Values estimated by a neural network for real and hypothetical materials (not simulated directly):

Compound  Symmetry  Method  Universal anisotropy index A^U
KBi2Hf4Te  P2/m  ML-r2SCAN+rVV10  2.2
PdPtGe2  Pmn21  ML-r²SCAN  0.6
NiIrSrBa  R3m  ML-r2SCAN+rVV10  14
Ac3Ca2Sr2Ba3As8  C2/m  ML-r2SCAN+rVV10  0.8
SnAl4Te7  Pmn2_1  ML-r2SCAN+rVV10  0.6
Fe4CsTe4  Pmmm  ML-r²SCAN  0.8
ZnCr3(MoO4)6  R3  ML-r2SCAN+U  0.5
C9H6FSbO3Se  P-1  ML-r2SCAN+rVV10  4
Zr4CuNiAs2  Pm  ML-r²SCAN  0.3
AlLaSi  Pm  ML-r²SCAN  0.28
La2Ir9B6  P6/mmm  ML-r²SCAN  0.11
Rh3Pt2OsZn4Mg4  P4/mbm  ML-r²SCAN  1.0
Ir3Ni13  Amm2  ML-r²SCAN  0.5
Sc3MnHf4  P4/mmm  ML-r²SCAN  0.7
Al3Nb4Sr2C3  C2/c  ML-r²SCAN  0.16
Ti13Al8Si17  P-31m  ML-r²SCAN  0.13